Estimated by a model fitted to DFT

crystal & theory & W$_{sep}$ [J m⁻²] \\
\hline
Im-3m Cs(110) on Cmce Ga(100) & ML-predicted r²SCAN+rVV10 & 0.85 \\
bcc Cs(100)/hexagonal NdGa$_{2}$(10$\bar{1}$2) interface & ML-predicted r²SCAN+rVV10 & 0.87 \\
cubic YIr$_{2}$(111)/tetragonal CoPt(101) interface & ML-predicted r²SCAN+rVV10 & 3.74 \\
Pnma Mg2SiO4(010) on Pnma SrCaSn(100) & ML-predicted r²SCAN+rVV10 & 1.56 \\